Output of a DFT surrogate for possibly hypothetical materials:

Q: What does ML-r²SCAN give for La6Y5Ga3Os3 [R3m]?
A: The mean interband ε2 from 800 to 2500 nm is 39.4.

Task: estimate the ML-r²SCAN result for Nb5GaCo2Ru [P-3m1].
Answer: volume 15.6 Å³/atom

Task: estimate the ML-r2SCAN+U result for LaGeIrO6 [P312].
Answer: elastic constant (C44) 56.2 GPa

Task: estimate the ML-r2SCAN+rVV10 shifted to the HSE06 gap result for Sc2S2BrCl [Pmm2].
Answer: onset of direct absorption at 1 per μm 3.33 eV

Q: What does ML-r²SCAN give for Ba2Au3Al4In [P-4m2]?
A: The states at Fermi level is 0.502 per eV per atom.

Task: estimate the ML-r²SCAN result for CuZnBeAlTe4 [I-4].
Answer: isochoric specific heat at 298 K 0.271 J/(g K)

Task: estimate the ML-r²SCAN result for Zr3Ni4Ir9Ru8 [C2221].
Answer: magnetic moment 0.001 μB/atom

Q: What does ML-r2SCAN shifted to the HSE06 gap give for Sn2O2 [P-62m]?
A: The refractive index at 589 nm (across c) is 2.90.

Task: estimate the ML-HSE06 result for Ca2GeS4 [P21/m].
Answer: refractive index 2.18

Task: estimate the ML-r2SCAN+U result for SrNiSnF6 [P-31c].
Answer: widest phonon gap 9 cm-1

Q: What does ML-r²SCAN give for a (111) slab of NbRu [Pm-3m]?
A: The tensile surface stress averaged over directions is 2.51 N/m.

Q: What does ML-r²SCAN give for GaSr2Sn9 [P4/mmm]?
A: The elastic constant (C12) is 36 GPa.